Approximate values from a learned model (not first-principles results).

We ran ML-r²SCAN on monoclinic Sc5O2W3(10-3) (C2/m) and found that its work function is 3.4 eV.
When monoclinic BiZnSr2As(100) (P2_1/m) is calculated with ML-r²SCAN, the ionization potential is 3.3 eV.
When cubic Mg32Si15C (Im-3m) is calculated with ML-r2SCANh, the estimated band gap is 0.6 eV.
We ran ML-HSE06, on the structure from r2SCAN+U on Ca2AlInO6 (P321) and found that its electronic permittivity is 3.4.
When P4/nmm HfSiS(001) on P4/nbm BaAl2Te4(100) is calculated with ML-r2SCAN+rVV10 with HSE06 band edges (remark: this method failed a lab check), the electron barrier is 0.8 eV.
We ran ML-r²SCAN on triclinic PtReCsSO8 (P-1) and found that its mean electron mass is 10 electron masses.
When HfMg8Zr3In12 (P42/mcm) is calculated with ML-r2SCAN+rVV10, the estimated band gap is 0.0 eV.
We ran ML-r2SCAN+rVV10 on monoclinic AuCs6H3Br2 (C2/m) and found that its mean electron mass is 0.7 electron masses.
When amorphous SiO2/HfO2 with an oxide layer of 75% Ga and 25% Sc is calculated with ML-r²SCAN (remark: a learned potential made the glass; this method failed a lab check; the HfO2 is largely crystalline), the threshold shift is 0.05 V.
We ran ML-r²SCAN on hexagonal ZnAgHf(11-20) (P-6m2) and found that its surface energy is 1.7 J/m².
When rhombohedral Ag3AlMg2La2 (R3m) is calculated with ML-r²SCAN, the bulk modulus is 59 GPa.
We ran ML-HSE06 on monoclinic H2AuS2(10-1) (C2/m) (from the bulk band edges) and found that its ionization potential is 6.1 eV.
We ran ML-r2SCAN+rVV10 on a film of FeNi (001) [P4/mmm] on Sb2Se3 (100) [Pnma] (remark: this method failed a lab check) and found that its work of separation is 2.3 J/m².
We ran ML-r2SCAN+rVV10 on a-Ti0.76Y0.24O1.88 (remark: a learned potential made the glass) and found that its formation energy is -3.5 eV/atom.
We ran ML-r²SCAN on orthorhombic Sc3AsSe2 (Immm) and found that its resistivity at 300 K is 26 μΩ cm.
We ran ML-BEEF-vdW, on RPBE's structures on the (10-2) surface of SrBeSi5 (P21/c) and found that its adsorption energy of H by BEEF-vdW is -0.5 eV.